Surrogate-model predictions

surrogate r²SCAN+rVV10 gives LaInO$_3$(100) on top of TiCoSb(110) an interface separation energy of 2.4 J m⁻².

surrogate r²SCAN+rVV10 gives SrY$_2$O$_4$(001) on top of LaOF(100) an interface separation energy of 0.99 J m⁻².

surrogate r²SCAN+rVV10 gives I-43d Y2C3(110) on R-3m RbNdS2(10-14) (remark: this method failed a lab check: work of separation) an interface separation energy of 1.01 J m⁻².

surrogate r²SCAN+rVV10 predicts that Bi$_2$O$_2$Te(112) on top of Sr$_3$P$_4$(010) has an interface separation energy of 1.05 J m⁻².

surrogate r²SCAN+rVV10 gives CrO$_2$(110) on top of GaSb(100) (remark: this method failed a lab check: work of separation) an interface separation energy of 1.12 J m⁻².

surrogate r²SCAN+rVV10 predicts that bcc W(110) on top of MgSiN$_2$(010) (remark: this method failed a lab check: work of separation) has an interface separation energy of 2.56 J m⁻².

surrogate r²SCAN+rVV10 predicts that Ta$_2$Ni(211) on top of Ir$_2$P(100) has an interface separation energy of 6.82 J m⁻².

surrogate r²SCAN+rVV10 gives Al-terminated Ti$_3$AlC$_2$(0001) covered by Y(0001) (remark: this method has passed no lab check, and failed one on pairs that react) a work of interfacial separation per unit area of 2.97 J m⁻².

surrogate r²SCAN+rVV10 predicts that CaWO$_4$(101) on top of AgAlS$_2$(110) has an interface separation energy of 0.68 J m⁻².

surrogate r²SCAN+rVV10 gives I4/mmm Pt2Si(101) on Fm-3m HoN(100) (remark: this method failed a lab check: work of separation) an interface separation energy of 1.83 J m⁻².

surrogate r²SCAN+rVV10 gives Ni(100) on top of Si(110) (remark: this method failed a lab check: work of separation) an interface separation energy of 4.35 J m⁻².

surrogate r²SCAN+rVV10 gives GaAs(111)B on top of La$_2$O$_2$Se(0001) an interface separation energy of 1.01 J m⁻².

surrogate r²SCAN+rVV10 gives PtSi(011) covered by Li(110) (remark: this method has passed no lab check, and failed one on pairs that react) a work of interfacial separation per unit area of 2.46 J m⁻².

surrogate r²SCAN+rVV10 predicts that NbO(100) on top of Ag$_2$BaGeS$_4$(001) (remark: this method failed a lab check: work of separation) has an interface separation energy of 2.4 J m⁻².

surrogate r²SCAN+rVV10 predicts that WB(112) covered by CuAu(101) (remark: this method has passed no lab check, and failed one on pairs that react) has a work of interfacial separation per unit area of 3 J m⁻².

surrogate r²SCAN+rVV10 predicts that Pm-3m HoTl(110) on Cmcm CaAg(001) has an interface separation energy of 1.6 J m⁻².

surrogate r²SCAN+rVV10 predicts that Al(111) on top of LaTe(100) has an interface separation energy of 1.11 J m⁻².

surrogate r²SCAN+rVV10 gives Fd-3m TiW(100) [bcc (100)] on P21/m HfTe3(001) an interface separation energy of 2.15 J m⁻².

surrogate r²SCAN+rVV10 predicts that Fd-3m LaRu2(111) on P63/mmc Co(0001) has an interface separation energy of 2.96 J m⁻².

surrogate r²SCAN+rVV10 gives SrVO$_3$(110) covered by Pb(001) (remark: this method has passed no lab check, and failed one on pairs that react) a work of interfacial separation per unit area of 0.46 J m⁻².

surrogate r²SCAN+rVV10 gives CuAlS$_2$(110) on top of BiO$_2$(100) an interface separation energy of 0.91 J m⁻².

surrogate r²SCAN+rVV10 predicts that TeO$_3$(01-12) on top of tetragonal ZrO$_2$(001) has an interface separation energy of 2.29 J m⁻².

surrogate r²SCAN+rVV10 gives TaN(10-10) (P-62m) on top of ZnTiO$_3$(0001) (remark: this method failed a lab check: work of separation) an interface separation energy of 2.81 J m⁻².

surrogate r²SCAN+rVV10 predicts that V$_3$Sb(100) on top of Y$_2$Ti$_2$O$_7$(100) (remark: this method failed a lab check: work of separation) has an interface separation energy of 1.97 J m⁻².

surrogate r²SCAN+rVV10 predicts that HfN(001) covered by Al(001) (remark: this method has passed no lab check, and failed one on pairs that react) has a work of interfacial separation per unit area of 2.13 J m⁻².

surrogate r²SCAN+rVV10 gives HfRu(100) on top of PbS(100) (remark: this method failed a lab check: work of separation) an interface separation energy of 2.63 J m⁻².

surrogate r²SCAN+rVV10 predicts that NbTe$_4$(111) on top of TiSi$_2$(001) (Fddd) has an interface separation energy of 1.47 J m⁻².

surrogate r²SCAN+rVV10 gives ZrSiSe(001) on top of LaOCl(001) (remark: this method failed a lab check: work of separation) an interface separation energy of 0.25 J m⁻².

surrogate r²SCAN+rVV10 gives R3m Ga3PO7(11-20) on Fm-3m PbTe(100) an interface separation energy of 1.51 J m⁻².

surrogate r²SCAN+rVV10 predicts that Pm-3m NdZn(111) on Pnma BaSi2O5(100) (remark: this method failed a lab check: work of separation) has an interface separation energy of 1 J m⁻².

surrogate r²SCAN+rVV10 gives TaSi$_2$(0001) on top of cubic CuI(110) (remark: this method failed a lab check: work of separation) an interface separation energy of 1.29 J m⁻².

surrogate r²SCAN+rVV10 predicts that CoB(001) on top of Zn$_2$SnO$_4$(101) [spinel (111)] (remark: this method failed a lab check: work of separation) has an interface separation energy of 2.08 J m⁻².